Machine-learning estimates, not calculations

P4/mcc NbTe4(100) on P63/mmc Zr(0001) | estimated r²SCAN+rVV10 | work per unit area to separate the interface into two free surfaces 2.28 J/m²
AlTi$_{4}$N$_{3}$(0001) [P6$_{3}$/mmc]/BaO$_{2}$(110) [I4/mmm] interface | estimated r²SCAN+rVV10 (remark: this method failed a lab check: work of separation) | work per unit area to separate the interface into two free surfaces 4.84 J/m²
TaN(100) [Fm$\bar{3}$m]/HfGeO$_{4}$(001) [I4$_{1}$/a] interface | estimated r²SCAN+rVV10 (remark: this method failed a lab check: work of separation) | work per unit area to separate the interface into two free surfaces 1.79 J/m²
Y$_{4}$C$_{5}$(110) [Pbam]/CdSnP$_{2}$(110) [I$\bar{4}$2d] interface | estimated r²SCAN+rVV10 (remark: this method failed a lab check: work of separation) | work per unit area to separate the interface into two free surfaces 1.66 J/m²